Surrogate-model predictions

* SmRh(100)/Sr2TiO4(001) interface: ML-predicted r2SCAN+rVV10 (remark: this method failed a lab check: work of separation) work of separation 1.67 J/m2
* Pm-3m TiRe(111) on R-3m Bi2Te2S(0001): ML-predicted r2SCAN+rVV10 (remark: this method failed a lab check: work of separation) work of separation 2.33 J/m2
* Pnma SrZnO2(001) on Cmc21 Ge2ON2(100): ML-predicted r2SCAN+rVV10 work of separation 3.1 J/m2
* ZnGa2O4(100)/NdS2(010) interface: ML-predicted r2SCAN+rVV10 work of separation 1.8 J/m2
* YRh2(110)/Al(100) interface: ML-predicted r2SCAN+rVV10 work of separation 4.08 J/m2
* NiSb(0001)/tetragonal MoO2(001) interface: ML-predicted r2SCAN+rVV10 work of separation 2.42 J/m2
* VNi3(101)/Na(110) interface: ML-predicted r2SCAN+rVV10 work of separation 1.73 J/m2
* Zr5Ge3(10-10)/SrHfO3(010) interface: ML-predicted r2SCAN+rVV10 (remark: this method failed a lab check: work of separation) work of separation 1.87 J/m2
* Cr5B3(112)/MgPd(100) interface: ML-predicted r2SCAN+rVV10 work of separation 3.65 J/m2
* C2/m CuAl(001) on Pm-3m BaSnO3(100): ML-predicted r2SCAN+rVV10 (remark: this method failed a lab check: work of separation) work of separation 2.59 J/m2
* Ti3Se4(10-10)/Ti3AlN(110) interface: ML-predicted r2SCAN+rVV10 work of separation 2.69 J/m2
* Co2FeAl(110)/YAg(100) interface: ML-predicted r2SCAN+rVV10 work of separation 3.33 J/m2
* Cmcm HfGe2(001) on P-3m1 BaMg2Sb2(10-11): ML-predicted r2SCAN+rVV10 (remark: this method failed a lab check: work of separation) work of separation 1.02 J/m2
* I41/amd Sn(110) on Cmce KO(111): ML-predicted r2SCAN+rVV10 (remark: this method failed a lab check: work of separation) work of separation 0.41 J/m2
* NbSi2(0001)/HfTe2(0001) interface: ML-predicted r2SCAN+rVV10 work of separation 0.95 J/m2
* Fm-3m ThSe(100) on P42/mnm RuO2(110): ML-predicted r2SCAN+rVV10 work of separation 4.22 J/m2
* HfSi(210)/LaMg3(100) interface: ML-predicted r2SCAN+rVV10 work of separation 2.12 J/m2
* Ag(100)/Ag2F(10-10) interface: ML-predicted r2SCAN+rVV10 work of separation 1.74 J/m2
* Pmc21 InGaN2(010) [wurtzite (10-10)] on P4/nmm SnO(001): ML-predicted r2SCAN+rVV10 work of separation 0.98 J/m2
* Rb2S(111)/OsSi(110) interface: ML-predicted r2SCAN+rVV10 work of separation 0.82 J/m2
* I41/amd Sn(101) on Pmmn CuTe(001): ML-predicted r2SCAN+rVV10 work of separation 0.44 J/m2
* Mn2Au(001)/DyNiSb(110) interface: ML-predicted r2SCAN+rVV10 (remark: this method failed a lab check: work of separation) work of separation 2.45 J/m2
* TiGa3(112)/ZrSi2(001) interface: ML-predicted r2SCAN+rVV10 work of separation 2.36 J/m2
* LuRh2(100)/Nb5Si3(100) interface: ML-predicted r2SCAN+rVV10 work of separation 4.33 J/m2